Machine-learning estimates, not calculations

* 4H-SiC [P63mc], Cr on Si's site next to Mg on Si's site: ML-HSE06 pair binding energy for $\mathrm{Cr_{Si}}$ (q = 0) + $\mathrm{Mg_{Si}}$ (q = -1) → ($\mathrm{Cr_{Si}}$-$\mathrm{Mg_{Si}}$) (q = -1) (energy cost of separating the pair) 0.64 eV
* monoclinic hafnia [P2$_1$/c, no. 14], complex formed by Ti on the Hf site and As on the Hf site: surrogate HSE06 pair binding energy for $\mathrm{As_{Hf}}$ (q = -1) + $\mathrm{Ti_{Hf}}$ (q = -1) → ($\mathrm{As_{Hf}}$-$\mathrm{Ti_{Hf}}$) (q = -2) (energy cost of separating the pair) 0.01 eV
* α-Al2O3 [R-3c], P on O's site next to interstitial H: ML-HSE06 pair binding energy for neutral defects (energy cost of separating the pair) 4.78 eV
* monoclinic zirconium dioxide [P2$_1$/c, no. 14], complex formed by a N interstitial defect and Zn on the Zr site: ML-predicted HSE06 pair binding energy for $\mathrm{Zn_{Zr}}$ (q = 0) + $\mathrm{N_{i}}$ (q = +3) → ($\mathrm{Zn_{Zr}}$-$\mathrm{N_{i}}$) (q = +3) (energy cost of separating the pair) 1.97 eV
* wurtzite GaN [P63mc], C on Ga's site next to W on Ga's site: estimated HSE06 pair binding energy for $\mathrm{C_{Ga}}$ (q = +1) + $\mathrm{W_{Ga}}$ (q = +3) → ($\mathrm{C_{Ga}}$-$\mathrm{W_{Ga}}$) (q = +4) (energy cost of separating the pair) -0.31 eV
* bixbyite In2O3 [Ia-3], Si on In's site next to interstitial H: estimated HSE06 pair binding energy for Fermi level at the host's own trapped hole's level (energy cost of separating the pair) 0.3 eV